Estimates for ideal, clean interfaces

hexagonal Ti(10-11) deposited on tetragonal Ba2ZrO4(110) / estimated r2SCAN+rVV10 (remark: this method failed a lab check: work of separation) / work of interfacial separation 1.91 J m⁻²